ScIn₇O₁₂ (space group C2/c, no. 15) was studied in ML-r2SCAN+U (remark: without LO-TO splitting), where its top optical phonon equals 648 cm-1. ZrMn₂CrAgSe₆ (space group R3̄, no. 148) was studied in ML-r2SCAN (remark: without LO-TO splitting), where its top optical phonon equals 242 cm-1. Within ML-r2SCAN, Li₃Cd₂IrO₆ (space group C2/m, no. 12) (remark: without LO-TO splitting) is found to have a top optical phonon of 631 cm-1. Within ML-r2SCAN, CaCuSn (space group F4̄3m, no. 216) (remark: without LO-TO splitting) is found to have a top optical phonon of 188 cm-1. Within ML-r2SCAN, Sc₃Ti₇VN₁₀ (space group P3̄m1, no. 164) (remark: without LO-TO splitting) is found to have a top optical phonon of 631 cm-1. Within ML-r2SCAN+U, BiPrW₂O₈ (space group P1̄, no. 2) (remark: without LO-TO splitting) is found to have a top optical phonon of 863 cm-1. PbNd2Ti4O12 (space group I4/mmm) was studied in ML-HSE06 (remark: without LO-TO splitting), where its top optical phonon equals 842 cm-1. Within ML-r2SCAN+U, tellurium trioxide (space group P4/ncc, no. 130) (remark: without LO-TO splitting) is found to have a top optical phonon of 876 cm-1. lithium manganese phosphate (space group I2₁2₁2₁, no. 24) was studied in ML-HSE06 (remark: without LO-TO splitting), where its top optical phonon equals 1093 cm-1. Within ML-r2SCAN, Li6ZrTiTe3S4 (space group Fddd) (remark: without LO-TO splitting) is found to have a top optical phonon of 409 cm-1. Within ML-r2SCAN, YNaZrS₄ (space group Imma, no. 74) (remark: without LO-TO splitting) is found to have a top optical phonon of 338 cm-1. Within ML-r2SCAN+U, MgFeCo₄Cu₂O₁₂ (space group C222₁, no. 20) (remark: without LO-TO splitting) is found to have a top optical phonon of 686 cm-1. Within ML-HSE06, tin niobate (space group Pnma, no. 62) (remark: without LO-TO splitting) is found to have a top optical phonon of 937 cm-1. Within ML-r2SCAN, BaCrSeO6 (space group C2) (remark: without LO-TO splitting) is found to have a top optical phonon of 728 cm-1. Within ML-r2SCAN, Mg₂Pb₃NClF₆ (space group I4₁/amd, no. 141) (remark: without LO-TO splitting) is found to have a top optical phonon of 587 cm-1. Ti₃V₆Zn₂CdO₂₄ (space group P1̄, no. 2) was studied in ML-r2SCAN+U (remark: without LO-TO splitting), where its top optical phonon equals 1002 cm-1. Ba₂Cu₂O₅ (space group Pna2₁, no. 33) was studied in ML-r2SCAN+U (remark: without LO-TO splitting), where its top optical phonon equals 682 cm-1. Within ML-r2SCAN+U+rVV10, Mn3Re2Tc4O24 (space group C2/m) (remark: without LO-TO splitting) is found to have a top optical phonon of 1022 cm-1. Within ML-r2SCAN, Sr6Hf5TaO17N (space group Pmmm) (remark: without LO-TO splitting) is found to have a top optical phonon of 879 cm-1. Within ML-r2SCAN, SrGeTeO₆ (space group P2₁, no. 4) (remark: without LO-TO splitting) is found to have a top optical phonon of 760 cm-1. Within ML-r2SCAN+rVV10, Na₁₆SeS₇ (space group Fm3̄m, no. 225) (remark: without LO-TO splitting) is found to have a top optical phonon of 276 cm-1. Within ML-r2SCAN+U, gadolinium aluminate (space group Pnma, no. 62) (remark: without LO-TO splitting) is found to have a top optical phonon of 740 cm-1. CsRbCr₂O₆F₂ (space group P3m1, no. 156) was studied in ML-r2SCAN (remark: without LO-TO splitting), where its top optical phonon equals 1049 cm-1. Ta₈W (space group I4/mmm, no. 139) was studied in ML-r2SCAN (remark: without LO-TO splitting), where its top optical phonon equals 176 cm-1.